Rough figures, taken from calculations and perturbed at random

Within approximate HSE06, an O_N substitution next to substitutional Si on the B sublattice in h-BN (P63/mmc) is found to have a binding energy (positive if they attract) (O_N(+1) + Si_B(0) → O_N–Si_B(+1)) of 0.12 eV.
Within approximate HSE06, a complex of substitutional indium on the zinc sublattice and tin at a zinc site in wurtzite ZnO is found to have a E_B (neutral) of 0.48 eV.
Al at a Zn site next to a vacant Zn site in InGaZnO4 (P2/m) (an ordered alloy) was studied in approximate HSE06 (remark: the host may rearrange around Al_Zn–v_Zn(+2); a lower state of Al_Zn–v_Zn(+2) may be missing), where its energy of the +2/-1 transition below the conduction band bottom equals 1.94 eV.
Within approximate HSE06, an O atom occupying an As site next to the Al vacancy in cubic AlAs (remark: v_Al can rearrange into a lower defect) is found to have a fixed-charge binding energy (q = 0) of 2.07 eV.